monoclinic PdAl₄Sn (C2/m, monoclinic); ML-r2SCAN; Im ε_inter at ħω = 1.25 eV: 51
Ag2AuIn (I-4m2); ML-r2SCAN; Im ε_inter at ħω = 1.25 eV: 17
hexagonal Ca₈Cu₈BiP₇ (P6̄m2, hexagonal); ML-r2SCAN; Im ε_inter at ħω = 1.25 eV: 2.6
monoclinic Sc₃PdSn₃ (C2/m, monoclinic); ML-r2SCAN; Im ε_inter at ħω = 1.25 eV: 21
cubic MgTiCoRh (F4̄3m, cubic); ML-r2SCAN; Im ε_inter at ħω = 1.25 eV: 28
monoclinic Mg₇Sc₇Ti₂Ni₃ (C2/m, monoclinic); ML-r2SCAN; Im ε_inter at ħω = 1.25 eV: 32
hexagonal Cu₂TaAl (P6₃/mmc, hexagonal); ML-r2SCAN; Im ε_inter at ħω = 1.25 eV: 28
Mg4RhPt (C2/m); ML-r2SCAN; Im ε_inter at ħω = 1.25 eV: 21
orthorhombic AgRhGeS₃ (Cmcm, orthorhombic); ML-r2SCAN; Im ε_inter at ħω = 1.25 eV: 9
Ca2Fe2C3 (C2/m); ML-r2SCAN; Im ε_inter at ħω = 1.25 eV: 16
Sr2MgPt3Zn4 (P-4m2); ML-r2SCAN; Im ε_inter at ħω = 1.25 eV: 28
orthorhombic Zr₄Mn₂Zn₂Fe (Cmmm, orthorhombic); ML-r2SCAN; Im ε_inter at ħω = 1.25 eV: 29
orthorhombic ZnGa₂As₂ (Pmn2₁, orthorhombic); ML-r²SCAN+rVV10; Im ε_inter at ħω = 1.25 eV: 4.6
orthorhombic Co₅PdB (Pmmm, orthorhombic); ML-r2SCAN; Im ε_inter at ħω = 1.25 eV: 38
tetragonal La₂MnRuO (P4/mmm, tetragonal); ML-r2SCAN; Im ε_inter at ħω = 1.25 eV: 28
rhombohedral SrRh₄Ga₂Si (R3̄m, rhombohedral); ML-r2SCAN; Im ε_inter at ħω = 1.25 eV: 24
CaNiZnN (P4/nmm); ML-r2SCAN; Im ε_inter at ħω = 1.25 eV: 16
tetragonal Zr₄ScHg₆Rh₃ (P4/mmm, tetragonal); ML-r2SCAN; Im ε_inter at ħω = 1.25 eV: 25
tetragonal CrBe₁₂ (I4/mmm, tetragonal); ML-r2SCAN; Im ε_inter at ħω = 1.25 eV: 24
Sc3Pd (Cmcm); ML-r²SCAN+rVV10; Im ε_inter at ħω = 1.25 eV: 27
orthorhombic LaZn₅ (Cmmm, orthorhombic); ML-r2SCAN; Im ε_inter at ħω = 1.25 eV: 42
monoclinic Ba₂Yb₃Cu₅Sb₁₀ (P2/m, monoclinic); ML-r2SCAN; Im ε_inter at ħω = 1.25 eV: 16
triclinic ScTiP₄PdAuC₄ (P1̄, triclinic); ML-r²SCAN+rVV10; Im ε_inter at ħω = 1.25 eV: 15
YbGdRh5 (P6/mmm); ML-r2SCAN; Im ε_inter at ħω = 1.25 eV: 46
tetragonal As₄Ru₅Ga (P4/mmm, tetragonal); ML-r2SCAN; Im ε_inter at ħω = 1.25 eV: 13
monoclinic Ca₂Ni₂PtSn₃ (Cm, monoclinic); ML-r2SCAN; Im ε_inter at ħω = 1.25 eV: 19
orthorhombic CaPt₅Ga₂ (Immm, orthorhombic); ML-r2SCAN; Im ε_inter at ħω = 1.25 eV: 27
orthorhombic Ni₃Pd₂Ga (Cmcm, orthorhombic); ML-r2SCAN; Im ε_inter at ħω = 1.25 eV: 36
hexagonal ScZnAs (P6₃/mmc, hexagonal); ML-r2SCAN; Im ε_inter at ħω = 1.25 eV: 23
cubic ZrCu₄In (F4̄3m, cubic); ML-r2SCAN; Im ε_inter at ħω = 1.25 eV: 55
hexagonal LaPd₃Pt₂ (P6/mmm, hexagonal); ML-r2SCAN; Im ε_inter at ħω = 1.25 eV: 34
rhombohedral AuCdIn (R3̄m, rhombohedral); ML-r2SCAN; Im ε_inter at ħω = 1.25 eV: 20